Surrogate-model predictions

ML-predicted HSE06 predicts that the Li_Hf-Ta_Hf complex in HfO2 [Pca21] has a E_B (neutral) of 4 eV.
ML-HSE06 gives an empty Zn lattice site and one Y atom in place of a host Zn atom side by side in wurtzite ZnO (remark: shallow levels aren't counted) a location of ε(+1/0) above the valence band edge of 0.33 eV.
estimated HSE06 gives a complex of P at a Zr site and interstitial O in monoclinic ZrO2 a binding energy, neutral complex from neutral partners of 2.28 eV.
ML-estimated HSE06 predicts that one Si atom in place of a host O atom with an extra Li atom between lattice sites as its nearest neighbour in anatase TiO2 [I41/amd] has a binding energy of the complex formed via Si_O(+6) + Li_i(+1) → Si_O–Li_i(+7) of -0.24 eV.
ML-HSE06 predicts that a complex of Li at an Al site and a Li atom at an interstitial site in α-Al2O3 has a binding energy at E_F = the valence band's top of 0.06 eV.
ML-predicted HSE06 gives a complex of one Zn atom in place of a host Ge atom and Na at an interstitial site at nearest-neighbour separation in germanium a complex binding energy with E_F at the conduction band's bottom of 0.71 eV.
ML-HSE06 gives a vacancy left by a missing Ga atom next to the Al-on-Ga substitution in zinc-blende GaAs (remark: shallow levels aren't counted) a transition level above valence band (0/-1) of 0.24 eV.
estimated HSE06 predicts that a complex of sodium at a germanium site and zinc substituting for germanium in quartz-type GeO2 (remark: shallow levels aren't counted) has a transition level above valence band (-1/-2) of 3.19 eV.